Surrogate-model predictions

ML-estimated r²SCAN+rVV10 predicts that the NbC(100)/NiSb(10-10) interface has a work of separation of 0.94 J/m². ML-estimated r²SCAN+rVV10 predicts that the Sb2Te(0001)/BaCu2Se2(101) interface (remark: this method failed a lab check: work of separation) has a work of separation of 0.45 J/m². ML-estimated r²SCAN+rVV10 gives the Cu3Sn(001)/NaN3(01-12) interface (remark: this method failed a lab check: work of separation) a work of separation of 0.37 J/m². ML-estimated r²SCAN+rVV10 gives the TaN(11-20) [P-62m]/GaF3(11-20) interface (remark: this method failed a lab check: work of separation) a work of separation of 1.17 J/m².